Properties predicted by machine learning for known or invented materials (not simulated directly):

[ML-HSE06] HfCaF6 in C2/m: estimated energy gap = 9.4 eV
[an ML model of a dielectric-dependent hybrid with spin–orbit coupling] SrZr0.5Ti0.5O3/YScO3 heterojunction, strained to SrSn0.25Ti0.75O3 (001) (remark: this method failed a lab check): CBM of YScO3 relative to SrZr0.5Ti0.5O3 = 2.3 eV
[ML-r²SCAN] CdSiF6 in R-3, (11-20) surface: ionization potential (IP) = 10.1 eV
[ML-r²SCAN with HSE06 band edges] Pt3In on Si(001), with segregated W (remark: this method failed a lab check): n-SBH = 0.7 eV
[ML-r²SCAN] MnFeCo3Si in P3m1: estimated energy gap = 0.0 eV
[ML-r²SCAN] Li2HfO3(10-1) surface in C2/m: ionization potential (IP) = 5.8 eV
[ML-HSE06] Zr2SeO4(AsO4)2 in Pbcn, Se_{i} center (remark: further charges may be stable): transition level ε(1+/0) measured from the VBM = 3.1 eV
[ML-r²SCAN] ordered NaInSe1.5S0.5 in C2: estimated energy gap = 2.1 eV
[ML-r²SCAN] SrCeO3 in R-3c: effective hole mass = 1.7 mₑ
[ML-DD-RSH-CAM] Si3P4 in P-43m, Ga_{Si} center (remark: further charges may be stable): transition level ε(0/1−) measured from the VBM = 0.1 eV
[ML-r²SCAN+rVV10] amorphous Ti41Ga37Ta22 oxide (remark: a learned potential made the glass): density = 5.4 g/cc
[ML-HSE06] Ca2Ta3VIn2Se12 in Pmma: estimated energy gap = 0.1 eV
[ML-r²SCAN] Cs8Si6As10Se3S10 in C2/c: ε_∞ = 4.3
[ML-r²SCAN+U] Sr3MnSnO7 in I4mm: average electron effective mass = 0.4 mₑ
[ML-r²SCAN] MgSiF6 in P312: shear modulus μ = 53 GPa
[ML-r²SCAN+rVV10] Na2HgGeS4 in I-4: effective hole mass = 1.4 mₑ